Estimates, from a fitted model

For each compound: ML-estimated Young modulus [GPa]; ML-estimated bulk modulus [GPa]; ML-estimated melting temperature [kelvins]; ML-estimated thermal conductivity [W m⁻¹ K⁻¹]; ML-estimated θ_D [K]
AlFe₁.₉₃Co₀.₀₇, 190 142 1560 17.5 497
Nb1.25Co1.75, 230 219 1565 9.8 383
MgMn₂ (P6₃/mmc, No. 194), 120 85 1350 10.6 414
Cr0.87W0.13N, 420 268 2064 8.6 665
GeC (germanium carbide) (P3m1, No. 156), 360 194 1966 466 733
TiHfW (Im-3m, No. 229), 130 147 2215 21.0 226
Fm-3m Hf0.04Ti0.96C0.97, 450 241 3300 38.7 889
TbNO₄, 90 88 1223 3.43 374
Ia-3 Ho2Te3, 59 43.4 1869 1.71 187
Dy3P0.37Ta0.63O7, 200 152 2280 1.28 418
Hf₀.₈Dy₀.₂C₀.₉₉₄, 380 217 3734 24.6 527
Fe₂AlB, 260 192 1576 13.8 614
Ta₀.₁V₀.₉C (Fm-3m, No. 225), 460 291 2951 26.8 872
BTe, 66 37.9 1227 37.9 257
Zr3Al2NiN, 250 165 1958 6.6 464
Ga₀.₃In₀.₇Sb, 61 49.5 821 6.1 220
BaMn₂Al₂, 74 47.6 1268 3.01 281
Hf₀.₂₇Nb₀.₇₃B₂, 546 279 3338 80 790
Lu₂Pt₂O₇ (C2/m, No. 12), 230 219 2018 6.5 370
Sr₂SiSn₃Mn₄, 80 54 1293 2.59 270
Ba₇Nd₃Ta₅O₂₄, 160 124 2328 1.33 354
Yb0.054Ta0.38Ti0.486V0.08C, 470 268 3046 18.6 651
H6C6BrP, 9 8.1 448 2.27 203
TmS₅O₁₄, 33 19.5 556 1.91 267